Within ML-r2SCAN+U, MgMn2MoO6 (space group Pna21) is found to have a predicted hydrostatic deformation potential of the lowest direct gap (dE/d ln V) of 3.94 eV. NbV(PO4)3 (space group P312) was studied in ML-r2SCAN+U, where its predicted hydrostatic deformation potential of the lowest direct gap (dE/d ln V) equals -0.29 eV. Within ML-DFT-r2SCAN, LaBiW2O9 (space group P21/c) is found to have a predicted hydrostatic deformation potential of the lowest direct gap (dE/d ln V) of 1.59 eV. C6H7TiI2PO (space group P-1) was studied in ML-r2SCAN+rVV10, where its predicted hydrostatic deformation potential of the lowest direct gap (dE/d ln V) equals 0.52 eV. Li2B2GeS6 (space group Cc) was studied in ML-DFT-r2SCAN, where its predicted hydrostatic deformation potential of the lowest direct gap (dE/d ln V) equals 0.30 eV. Within ML-DFT-r2SCAN, NdLu3O6 (space group P21/c) (remark: 4f levels left out) is found to have a predicted hydrostatic deformation potential of the lowest direct gap (dE/d ln V) of -1.26 eV. Within ML-r2SCAN+U, CaBa2O4 (space group Pbcm) is found to have a predicted hydrostatic deformation potential of the lowest direct gap (dE/d ln V) of -0.35 eV. Within ML-r2SCAN+rVV10, RbNbSe2 (space group R3m) is found to have a predicted hydrostatic deformation potential of the lowest direct gap (dE/d ln V) of -1.25 eV.